La2Ir3AlAs4 (space group Cmcm) by ML-r2SCAN → ωp 3.34 eV
amorphous Se88Sc12 oxide by ML-r2SCAN (remark: a learned potential made the glass) → formation energy -1.66 eV atom⁻¹
Bi2Te2S (space group R-3m) by ML-r²SCAN+rVV10 → estimated band gap 0.63 eV
interface of β-Al0.5In0.25Ga1.25O3 with β-Ga0.5Al1.5O3 grown on β-Ga2O3(001) by an ML model of a dielectric-dependent hybrid + SOC (remark: this method failed a lab check) → valence band discontinuity ΔEv (positive if higher in β-Al0.5In0.25Ga1.25O3) 0.34 eV
Ca2Hf2ZrCu2GeO12 (space group R3) by ML-HSE06 → optical dielectric constant 4.13
Ba2GaNbO6 (space group Fm-3m), N replacing O, optimal growth conditions for forming the defect by ML-r²SCAN with HSE06 band edges (remark: further charges may be stable) → formation energy with the Fermi level at midgap 1.91 eV
interface of In0.5Ga0.5As0.0625Sb0.9375 with Al0.9375In0.0625As grown on GaSb(110) by ML-HSE06 + SOC (remark: this method failed a lab check) → conduction band discontinuity ΔEc (positive if higher in In0.0625Al0.9375As) -0.03 eV
Zr5C2As2 (space group Cmce) by ML-r2SCAN → shear modulus 84 GPa
Mg2RhAlSb2(110) surface (space group I-42d) by ML-r²SCAN+rVV10 → workfunction 4.12 eV
Sr6ZnTa2O12 (space group C2/m) by ML-r2SCAN → effective mass (holes) 2.05 m0
amorphous Zr62Si15P13Ta10 oxide by ML-r²SCAN with HSE06's shift (remark: a learned potential made the glass; this method failed a lab check) → estimated optical band gap Eg from the Tauc plot 5.21 eV
Ba3GeO4 (space group Pmn21) by ML-r2SCAN → effective mass (holes) 1.27 m0
Hf2GeO2(20-1) surface (space group C2/m) by ML-r2SCAN → workfunction 3.88 eV
Pa2C2S (space group C2/c), single Pa ↔ S site swap, charge: 0 by ML-r²SCAN+rVV10 → formation energy of a close antisite pair 7.75 eV
Fd-3m HfW2(110) on P-3m1 MgI2(0001) by ML-r²SCAN+rVV10 with HSE06 band edges (remark: this method failed a lab check) → electron Schottky barrier 0.57 eV
In2Hf5N3 (space group R-3m), neutral N-site vacancy, at the N-rich extreme by ML-r2SCAN → ΔEf 3.74 eV
LaAlN2 (space group P422), single La ↔ Al site swap, charge: 0 by ML-r2SCAN → formation energy of a close antisite pair 3.85 eV
Ba6Mg9Al4FePt8 (space group I4/mmm) by ML-r2SCAN → bulk modulus B 48.2 GPa
glassy B2O3-SiO2-P2O5 (35.2 mol% B2O3 and 21.1 mol% P2O5, balance SiO2) by ML-r²SCAN+rVV10 (remark: a learned potential made the glass) → formation energy -2.56 eV atom⁻¹
Re2Sb4O13 (space group P-1) by ML-r2SCAN → optical dielectric constant 4.48
Cd3SiO5 (space group P4/nmm), Li on Cd's site by ML-r²SCAN with HSE06 band edges (remark: further charges may be stable) → acceptor ionization energy (-/0) 1.01 eV
CaB5O7Cl3 (space group Cmc21) by ML-r2SCAN → static dielectric constant 5.04
LiIrSn2(110) surface (space group Fm-3m) by ML-r2SCAN → surface formation energy 0.54 J m⁻²
NaCoSn (space group Pnma) by ML-r2SCAN → shear modulus 25.0 GPa
HfTe2 contact to GeS monolayer by ML-r²SCAN+rVV10 → unrelaxed interfacial cleavage energy 0.27 J m⁻²
tetragonal RuO2(110)/rhombohedral LaAlO3(11-20) contact by ML-r²SCAN+rVV10 with HSE06 band edges (remark: this method failed a lab check) → electron Schottky barrier 2.99 eV
Sr24Sn3CO32 (space group Pm-3m) by ML-r2SCAN → optical dielectric constant calculated with r2SCAN 3.38
TiSn (space group Pnma), single Ti ↔ Sn site swap, charge: 0 by ML-r2SCAN → formation energy of a close antisite pair 2.32 eV
glassy HfO2/Ta2O5-doped TiO2 (9.3 mol% HfO2 and 3.6 mol% Ta2O5) by ML-r²SCAN+rVV10 (remark: a learned potential made the glass) → density (d) 4.85 g/cm³
interface of Ga0.5Al0.5P with In0.25Al0.0625Ga0.6875P grown on Si0.25Ge0.75(110) by ML-HSE06 + SOC (remark: this method failed a lab check) → valence band discontinuity ΔEv (positive if higher in Al0.5Ga0.5P) -0.18 eV
tetragonal SrMoO4(101)/tetragonal ZnGeP2(100) interface by ML-r²SCAN+rVV10 with HSE06 band edges → valence band discontinuity ΔEv (positive if higher in SrMoO4) -3.24 eV
Ba2As2TeO9 (space group P-1) by ML-r2SCAN → CBM effective mass 1.73 m0